Surrogate-model predictions

[ML-estimated HSE06] zinc blende SiGe (space group F-43m, cubic), N_i-Sc_Si pair, an ordered alloy (remark: shallow levels aren't counted): double acceptor level (−1/−2) below Ec = 0.14 eV
[ML-estimated HSE06] diamond (carbon), N_i-Be_C pair (remark: shallow levels aren't counted): double donor level (+2/+1) below Ec = 4.75 eV
[estimated HSE06] c-indium oxide, Te_O-Sn_In pair (remark: shallow levels aren't counted): transition level (+3/+1) below Ec = 1.69 eV
[estimated HSE06] cubic scandium oxide, Fe_i-F_i pair (remark: shallow levels aren't counted): acceptor level (0/−1) below Ec = 1.36 eV
[ML-predicted HSE06] HZO (HfZrO4) (space group Pc, monoclinic), Li_i-Zn_Hf pair, an ordered alloy (remark: shallow levels aren't counted): double donor level (+2/+1) below Ec = 5.19 eV
[ML-predicted HSE06] cadmium telluride (CdTe), F_Te-As_Cd pair (remark: shallow levels aren't counted): transition level (+2/0) below Ec = 0.71 eV
[estimated HSE06] germanium (Ge), V_Ge-Br_Ge pair (remark: shallow levels aren't counted): acceptor level (0/−1) below Ec = 0.52 eV
[surrogate HSE06] silicon (Si), Cu_i-Cr_i pair (remark: shallow levels aren't counted): double donor level (+2/+1) below Ec = 0.79 eV
[surrogate HSE06] HfSiO4 (space group I41/amd), Mn on Si's site next to Si on Hf's site (remark: shallow levels aren't counted): triple donor level (+3/+2) below Ec = 7.06 eV
[ML-HSE06] 4H-silicon carbide (space group P63mc, hexagonal), K_i-Au_Si pair (remark: shallow levels aren't counted): double acceptor level (−1/−2) below Ec = 0.88 eV
[estimated HSE06] IGZO (InGaZnO4) (space group P2/m, monoclinic), Sn_Ga-O_Zn pair, an ordered alloy (remark: shallow levels aren't counted): donor level (+1/0) below Ec = 0.55 eV
[ML-predicted HSE06] rutile GeO2 (space group P42/mnm), Cd on Ge's site next to O on Ge's site (remark: shallow levels aren't counted): donor level (+1/0) below Ec = 3.03 eV
[surrogate HSE06] beta-Si3N4 (space group P63/m), Ge on Si's site next to Sn on Si's site (remark: shallow levels aren't counted): transition level (0/−2) below Ec = 1.58 eV
[ML-estimated HSE06] 2H-MoS2 (space group P63/mmc), Ge on Mo's site next to Se on S's site (remark: shallow levels aren't counted): double acceptor level (−1/−2) below Ec = 0.64 eV
[ML-estimated HSE06] o-hafnium oxide (space group Pca21, orthorhombic), N_i-As_Hf pair (remark: shallow levels aren't counted): transition level (+2/0) below Ec = 3.73 eV
[ML-HSE06] zinc oxide (ZnO), V_O-Te_O pair (remark: shallow levels aren't counted): transition level (+2/0) below Ec = 0.9 eV
[estimated HSE06] β-Ga2O3 (space group C2/m), Li on Ga's site next to Lu on Ga's site (remark: shallow levels aren't counted): double acceptor level (−1/−2) below Ec = 2.46 eV
[surrogate HSE06] MgO (space group Fm-3m), Sc on Mg's site next to interstitial Mn (remark: shallow levels aren't counted): acceptor level (0/−1) below Ec = 0.02 eV
[ML-estimated HSE06] gallium phosphide (GaP), Ta_Ga-Be_Ga pair (remark: shallow levels aren't counted): acceptor level (0/−1) below Ec = 0.62 eV